Estimates, from a fitted model

Columns: ML-estimated energy of formation [eV/atom]; ML-estimated thermal conductivity [W/(m K)]
CaO12 = -0.41 1.38
LaSi3Fe = -0.58 17.0
Si3Pt5 [#140] = -0.64 30.5
Li0.41Pd1.59 = -0.20 58
ScTeI = -1.40 2.20
Zn0.97Mg0.03AsO5.5H4 [P-1] = -1.34 1.80
Tl2Ni = 0.07 22.4
InRuCl6 [#148] = -0.99 1.21
Dy2Se3 = -2.10 1.48
CdSiSb2 = -0.03 4.68
Br6Rb2Re = -1.23 0.65
PtSr2 = -0.66 25.4
KHCl2 = -1.53 1.74
InZn3 = -0.02 94
TmFO [#166] = -4.23 5.8
CaCoO2 [#225] = -2.25 5.1